monoclinic Ni2 Sn3 Zn11 [P2_1/m]; ML-DFT-PBEsol; formation energy: -0.07 eV/atom